Properties predicted by machine learning for known or invented materials

When cubic Ga3 Mo1 Rh1 Se8 (F-43m) is calculated with ML-r²SCAN, the hole effective mass is 2.06 m₀.
When orthorhombic Gd1 I1 S1 (Pmmn) is calculated with ML-r2SCAN and r2SCAN+rVV10, the static dielectric constant is 9.5.
We ran ML-r2SCAN+rVV10 on the Al(111)/TiS3 monolayer junction and found that its unrelaxed work of separation W_sep is 1.41 J/m^2.
When Li2MgSiO4 (Pc) (at 300 K) is calculated with ML-r²SCAN, the lattice thermal conductivity κ_l in the absence of isotopic disorder is 15.7 W/m·K.
We ran ML-r²SCAN on YNi3 (P21/m) and found that its plasma frequency ω_p is 2.78 eV.
When the trigonal Ag3 Au5 Co4(0001) surface (P-3m1) is calculated with ML-BEEF-vdW, on RPBE's structures, the ΔE_OH* (BEEF-vdW) is 1.09 eV.
When AuZn on AlGaAs2(001) is calculated with ML-r2SCAN with HSE06 band edges (remark: this method failed a lab check), the n-type Schottky barrier height is 1.13 eV.
When gadolinium incorporated on the gallium sublattice in tetragonal Cl4 Cu1 Ga1 (P-42c) is calculated with ML-DD-RSH-CAM (remark: further charges may be stable; 4f levels left out), the (0/-1) defect level above the top of the valence band is 5.38 eV.